Machine-learning estimates, not calculations

crystal & method & remark & work of separation [J m-2] \\
\hline
hexagonal Zr$_3$Al$_3$C$_5$(0001) on top of tetragonal MoO$_2$(001) & estimated r2SCAN+rVV10 & - & 2.65 \\
cubic DyH$_2$(111) on top of cubic HoTe(100) & estimated r2SCAN+rVV10 & - & 1.08 \\
film of Sr(111) on TaN-ended Ta$_2$N(11$\bar{2}$1) & estimated r2SCAN+rVV10 & this method has passed no lab check, and failed one on pairs that react & 1.75 \\
Fm-3m Cu(111) on Fm-3m NdTe(100) & estimated r2SCAN+rVV10 & - & 1.59 \\
cubic Co$_2$MnSi(110) on top of orthorhombic Sb$_2$S$_3$(100) & estimated r2SCAN+rVV10 & this method failed a lab check: work of separation & 1.71 \\
orthorhombic GeSe(001) on top of cubic BaO(100) & estimated r2SCAN+rVV10 & - & 0.38 \\
cubic ZrRh$_3$(111) on top of cubic LaMg$_2$(111) & estimated r2SCAN+rVV10 & - & 3.37 \\
hexagonal Ta$_2$AlC(0001) on top of cubic ZrB$_{12}$(100) & estimated r2SCAN+rVV10 & - & 5.07 \\
tetragonal Mo$_5$Si$_3$(100) on top of tetragonal AuI(001) & estimated r2SCAN+rVV10 & this method failed a lab check: work of separation & 1.29 \\
rutile RuO$_2$(100) on top of half-Heusler ZrCoBi(110) & estimated r2SCAN+rVV10 & this method failed a lab check: work of separation & 3.29 \\
rhombohedral NaLuS$_2$(10$\bar{1}$4) on top of perovskite GdGaO$_3$(001) & estimated r2SCAN+rVV10 & - & 1.09 \\
cubic SrHg(110) on top of tetragonal MnIr(110) & estimated r2SCAN+rVV10 & - & 2.46 \\